# Machine-learning estimates (not calculations)

## Ca2CuZn2P3 in P63/mmc, Sr on Ca's site, in the growth that favours it most
ML-r2SCAN with HSE06 band edges results
remark: further charges may be stable
midgap formation energy: 0.07 eV

## Al₂Se₅Zn₂(31-1) surface in C2, from the bulk band edges
ML-r2SCAN+rVV10 results
ionization energy: 6.35 eV

## GaTe monolayer on a Ru(10-11) electrode
ML-r2SCAN+rVV10 results
work per unit area to rigidly separate the interface: 1.46 J/m^2

## Sc₂Ge₂O₇ (scandium digermanate) in P-1, (-143)-oriented surface
ML-DFT (r2SCAN) results
surface energy per unit area: 1.02 J/m^2

## monolayer PdS2 on Sn(101)
ML-r2SCAN+rVV10 with HSE06 band edges results
remark: this method failed a lab check
electron injection barrier: 0.49 eV

## VTlSe5 in C2/c
ML-r2SCAN+U and HSE06 results
static dielectric constant: 17.4

## C10H5BrF6O3S in P-1
ML-r2SCAN+rVV10 results
predicted E_g: 3.66 eV

## AcBrH₂ in P-3m1
ML-r2SCAN+rVV10 results
remark: without LO-TO splitting
top zone-centre optical mode: 1204 cm^-1

## Ba₂H₆Mn in Fm-3m
ML-DFT (r2SCAN) results
hole effective mass: 14.0 mₑ

## a-Al-B-O-N (cation ratio Al:B = 77:23, N/(N+O) = 0.23)
ML-r2SCAN+rVV10 results
remark: a learned potential made the glass
gravimetric density: 2.90 g cm⁻³

## Fd-3m MgAl2O4(111) on C2/c GdNbO4(010)
ML-r2SCAN+rVV10 results
remark: this method failed a lab check
work per unit area to separate the interface into two free surfaces: 1.87 J/m^2

## MnS₂Se₈Zn₉ in I-4m2
ML-DFT (r2SCAN) results
high-frequency dielectric constant ε_∞ (r2SCAN): 6.22

## amorphous Ge42S12Te46
ML-hybrid DFT (HSE06) results
remark: a learned potential made the glass
predicted electronic band gap ignoring tail states: 1.36 eV

## InSe monolayer on an AuIn₂(111) electrode
ML-r2SCAN+rVV10 with HSE06 band edges results
remark: this method failed a lab check
electron injection barrier: 0.20 eV

## a-SiHfWOx (Si:Hf:W = 63:22:15)
ML-r2SCAN+rVV10 results
remark: a learned potential made the glass
ΔE_f: -2.95 eV atom⁻¹

## CuLa₂O₁₂Pt₄ in P2₁/c, point defect V_{O}×, O-rich
ML-DFT (r2SCAN) results
energy of formation: 2.33 eV

## Ni₃O in P6₃22, point defect V_{Ni}×, Ni-rich
ML-DFT (r2SCAN) results
energy of formation: 0.25 eV

## crystalline IrHf on amorphous Al2O3
ML-DFT (r2SCAN) results
remark: a learned potential made the glass; this method failed a lab check
effective metal work function: 3.96 eV

## Be₇HgS₄Te₄ in C2
ML-hybrid DFT (HSE06) results
predicted E_g: 2.67 eV

## ordered Ba₀.₅Ca₁.₅TiGeO₆(101) surface in P4/mmm
ML-DFT (r2SCAN) results
ionization energy: 5.52 eV

## S₅SiSr₂Zn in C2/c
ML-DFT (r2SCAN) results
high-frequency dielectric constant ε_∞ (r2SCAN): 4.63

## YTaO₄ (yttrium orthotantalate) in I4₁/a, point defect Ta_{O}
an ML model of the study of a defect (r2SCAN, against HSE06's band edges) results
remark: further charges may be stable
ΔH_f of the defect at E_F = E_VBM + E_g/2 in its most favorable growth limit: 2.68 eV

## AgSnY(10-10) surface in P6₃mc
ML-DFT (r2SCAN) results
workfunction: 3.50 eV

## Al₁₇Ga₃Pt₉ in I-43m
ML-DFT (r2SCAN) results
B_0: 144 GPa